crystal  functional  remark  electron barrier from the first layer into the second [eV]
β-Al1.5Ga0.5O3/β-Al0.75Ga1.25O3 on β-Al2O3(010)  an ML model of a dielectric-dependent hybrid + SOC  this method failed a lab check  -0.77
junction between PbHfO$_3$ and Ba$_x$Sr$_{1-x}$TiO$_3$ (x = 0.5), (001) orientation, at the in-plane lattice constant of LaAl$_{0.75}$Sc$_{0.25}$O$_3$  an ML model of a dielectric-dependent hybrid + SOC  this method failed a lab check  -0.41
junction between K$_x$Ag$_{1-x}$TaO$_3$ (x = 0.5) and NaSbO$_3$, (001) orientation, at the in-plane lattice constant of LSAT  an ML model of a dielectric-dependent hybrid + SOC  this method failed a lab check  -0.99
junction between PbZr$_x$Ti$_{1-x}$O$_3$ (x = 0.75) and LaScO$_3$, (001) orientation, at the in-plane lattice constant of SrZr$_{0.25}$Sn$_{0.75}$O$_3$  an ML model of a dielectric-dependent hybrid + SOC  this method failed a lab check  2.08
junction between NaTa$_x$Nb$_{1-x}$O$_3$ (x = 0.25) and BaTi$_x$Ge$_{1-x}$O$_3$ (x = 0.75), (001) orientation, at the in-plane lattice constant of KNbO$_3$  an ML model of a dielectric-dependent hybrid + SOC  this method failed a lab check  0.21
junction between KTaO$_3$ and La$_{0.5}$Y$_{0.5}$Al$_{0.5}$Sc$_{0.5}$O$_3$, (001) orientation, at the in-plane lattice constant of KTaO$_3$  an ML model of a dielectric-dependent hybrid + SOC  this method failed a lab check  2.77
junction between β-AlIn$_x$Ga$_{1-x}$O$_3$ (x = 0.25) and β-(Al$_x$Ga$_{1-x}$)$_2$O$_3$ (x = 0.75), (010) orientation, at the in-plane lattice constant of β-Al$_{0.25}$Ga$_{1.75}$O$_3$  an ML model of a dielectric-dependent hybrid + SOC  this method failed a lab check  0.89
junction between SrZrO$_3$ and PbHf$_x$Ti$_{1-x}$O$_3$ (x = 0.25), (001) orientation, at the in-plane lattice constant of K$_{0.5}$Ag$_{0.5}$Nb$_{0.75}$Sb$_{0.25}$O$_3$  an ML model of a dielectric-dependent hybrid + SOC  this method failed a lab check  -1.92
junction between AgNbO$_3$ and KNbO$_3$, (001) orientation, at the in-plane lattice constant of SrSn$_{0.5}$Ti$_{0.5}$O$_3$  an ML model of a dielectric-dependent hybrid + SOC  this method failed a lab check  0.01
junction between La$_x$Bi$_{1-x}$LuO$_3$ (x = 0.5) and NaTaO$_3$, (001) orientation, at the in-plane lattice constant of CaTiO$_3$  an ML model of a dielectric-dependent hybrid + SOC  this method failed a lab check  -0.69
junction between CaHfO$_3$ and La$_x$Bi$_{1-x}$ScO$_3$ (x = 0.5), (001) orientation, at the in-plane lattice constant of SrTiO$_3$  an ML model of a dielectric-dependent hybrid + SOC  this method failed a lab check  -1.67
junction between β-LuGaO$_3$ and β-(Al$_x$Ga$_{1-x}$)$_2$O$_3$ (x = 0.25), ($\bar{2}$01) orientation, at the in-plane lattice constant of β-Al$_{1.25}$In$_{0.25}$Ga$_{0.5}$O$_3$  an ML model of a dielectric-dependent hybrid + SOC  this method failed a lab check  -0.56
junction between SrHf$_x$Ti$_{1-x}$O$_3$ (x = 0.5) and SrZrO$_3$, (001) orientation, at the in-plane lattice constant of GdScO$_3$  an ML model of a dielectric-dependent hybrid + SOC  this method failed a lab check  0.85
junction between BiYO$_3$ and Ba$_x$Sr$_{1-x}$TiO$_3$ (x = 0.5), (001) orientation, at the in-plane lattice constant of SrTiO$_3$  an ML model of a dielectric-dependent hybrid + SOC  this method failed a lab check  -1.20
junction between β-(In$_x$Ga$_{1-x}$)$_2$O$_3$ (x = 0.25) and β-AlIn$_x$Ga$_{1-x}$O$_3$ (x = 0.5), (010) orientation, at the in-plane lattice constant of β-In$_{0.25}$Ga$_{1.75}$O$_3$  an ML model of a dielectric-dependent hybrid + SOC  this method failed a lab check  0.53
junction between K$_x$Na$_{1-x}$TaO$_3$ (x = 0.5) and LaInO$_3$, (001) orientation, at the in-plane lattice constant of PbZr$_{0.5}$Hf$_{0.5}$O$_3$  an ML model of a dielectric-dependent hybrid + SOC  this method failed a lab check  1.19
junction between β-(Al$_x$Ga$_{1-x}$)$_2$O$_3$ (x = 0.375) and β-(Al$_x$Ga$_{1-x}$)$_2$O$_3$ (x = 0.75), (010) orientation, at the in-plane lattice constant of β-Al$_{0.25}$Ga$_{1.75}$O$_3$  an ML model of a dielectric-dependent hybrid + SOC  this method failed a lab check  0.71
junction between β-(In$_x$Ga$_{1-x}$)$_2$O$_3$ (x = 0.125) and β-Al$_x$In$_{1-x}$GaO$_3$ (x = 0.5), ($\bar{2}$01) orientation, at the in-plane lattice constant of β-Al$_{0.5}$Ga$_{1.5}$O$_3$  an ML model of a dielectric-dependent hybrid + SOC  this method failed a lab check  0.12
junction between SrZr$_x$Ti$_{1-x}$O$_3$ (x = 0.75) and Ba$_x$Pb$_{1-x}$HfO$_3$ (x = 0.5), (001) orientation, at the in-plane lattice constant of SrSnO$_3$  an ML model of a dielectric-dependent hybrid + SOC  this method failed a lab check  0.13
junction between BaSnO$_3$ and LaAl$_x$Y$_{1-x}$O$_3$ (x = 0.5), (001) orientation, at the in-plane lattice constant of Ba$_{0.5}$Pb$_{0.5}$TiO$_3$  an ML model of a dielectric-dependent hybrid + SOC  this method failed a lab check  3.75
junction between β-Ga$_2$O$_3$ and β-(Al$_x$Ga$_{1-x}$)$_2$O$_3$ (x = 0.625), ($\bar{2}$01) orientation, at the in-plane lattice constant of β-Al$_{0.25}$In$_{0.25}$Ga$_{1.5}$O$_3$  an ML model of a dielectric-dependent hybrid + SOC  this method failed a lab check  1.00
junction between KTa$_x$Sb$_{1-x}$O$_3$ (x = 0.75) and NaTaO$_3$, (001) orientation, at the in-plane lattice constant of LaGa$_{0.5}$Sc$_{0.5}$O$_3$  an ML model of a dielectric-dependent hybrid + SOC  this method failed a lab check  0.21
junction between BaHf$_x$Ti$_{1-x}$O$_3$ (x = 0.75) and CaSnO$_3$, (001) orientation, at the in-plane lattice constant of LaGaO$_3$  an ML model of a dielectric-dependent hybrid + SOC  this method failed a lab check  0.05
PbSnO3/LaSc0.5In0.5O3 on LaAl0.25Sc0.75O3(001)  an ML model of a dielectric-dependent hybrid + SOC  this method failed a lab check  2.88